Compound	Functional	Remark	Density [g cm⁻³]
amorphous Ti₀.₇₇Pb₀.₁₃Nb₀.₁O₁.₉₂	ML-r2SCAN+rVV10	a learned potential made the glass	4.80
amorphous Hf₀.₇₅Al₀.₁₆Zr₀.₀₉OxNy (N/(N+O) = 0.83)	ML-r2SCAN+rVV10	a learned potential made the glass	9.04
amorphous Sn₀.₅₂Si₀.₂₅Al₀.₂₃O₁.₈₈₅	ML-r2SCAN+rVV10	a learned potential made the glass	4.82
amorphous Si₀.₅₈Ta₀.₄₂O₂.₂₁	ML-r2SCAN+rVV10	a learned potential made the glass	4.49
amorphous Si₀.₄₂Hf₀.₃₅Al₀.₂₃O₁.₈₈₅	ML-r2SCAN+rVV10	a learned potential made the glass	4.92
amorphous Si₀.₈₁La₀.₁₉O₁.₉₀₅	ML-r2SCAN+rVV10	a learned potential made the glass	3.13
amorphous Hf₀.₆₈Zr₀.₁₄Y₀.₁₃Al₀.₀₅O₁.₉₁	ML-r2SCAN+rVV10	a learned potential made the glass	8.17
amorphous B₆Fe₅₁Ti₄₃	ML-DFT (r2SCAN)	a learned potential made the glass	6.03
amorphous As₄S₂₇Sb₃₀Te₃₉	ML-r2SCAN+rVV10	a learned potential made the glass	5.12
amorphous Sb₂₃Se₃₅Si₄₂	ML-r2SCAN+rVV10	a learned potential made the glass	4.02
amorphous Ga93Al7 oxide	ML-r2SCAN+rVV10	a learned potential made the glass	5.11
amorphous Si₀.₅₂Sr₀.₃Al₀.₁₈O₁.₆₁	ML-r2SCAN+rVV10	a learned potential made the glass	3.16
amorphous S₂₆Se₄₆Zn₂₈	ML-r2SCAN+rVV10	a learned potential made the glass	3.97
amorphous In₀.₆₂Zn₀.₂₆Ga₀.₁₂O₁.₃₇	ML-r2SCAN+rVV10	a learned potential made the glass	6.45
amorphous Ta₀.₈₆Si₀.₁Ti₀.₀₄O₂.₄₃	ML-r2SCAN+rVV10	a learned potential made the glass	6.83
amorphous Co₇₄Hf₁₅Y₁₁	ML-DFT (r2SCAN)	a learned potential made the glass	9.33